In place of calculations or measurements, all entries below give a machine-learned model's estimate of what the named method would yield. Some random noise has been added.

Based on surrogate r²SCAN, the solute segregation energy (energy with the dopant at its preferred interface site less that with it in the semiconductor) for an interface between ZrGe and Ge(111) containing one Al atom in an interstitial position (remark: an idealized interface) is estimated at about -2.0 eV.
Result for interstitial Cl at the buried interface of a-In0.8Nb0.2O1.7-covered Si(001) (remark: an idealized interface; a learned potential made the glass), surrogate r²SCAN level, segregation energy (dopant energy at the best interface site minus that inside the semiconductor): about -4.3 eV.
For a system consisting of B at an interstitial site sitting between the VGe2 film and the SiGe(110) surface (remark: an idealized interface), the surrogate r²SCAN solute segregation energy (energy with the dopant at its preferred interface site less that with it in the semiconductor) is -3.34 eV.
Estimated best-site segregation energy (interface minus semiconductor interior) for one Pt atom in an interstitial position at the junction of Rh (fcc) and Ge(001) (remark: an idealized interface) (surrogate r²SCAN): -1.82 eV.
The interface segregation energy (referenced to the dopant inside the semiconductor, negative if the best interface site attracts it) obtained with surrogate r²SCAN for an extra Pt atom between lattice sites at the junction of EuSi2 (ThSi2 type) and Ge(110) (remark: an idealized interface) is -4.21 eV.
Result for a-Si0.9Ge0.1O2 on Si(001) with the Cu_i defect at the interface (remark: an idealized interface; a learned potential made the glass), surrogate r²SCAN level, interface segregation energy (lowest-energy interface site minus semiconductor bulk site): -0.9 eV.
